Machine-learning estimates, not calculations

crystal; theory; work of separation [J/m²]
film of FeNi3(110) on Ni3Si(100); ML-predicted r²SCAN+rVV10; 4.5
film of TaO2(110) on Ti3AlN(110); ML-predicted r²SCAN+rVV10; 3.5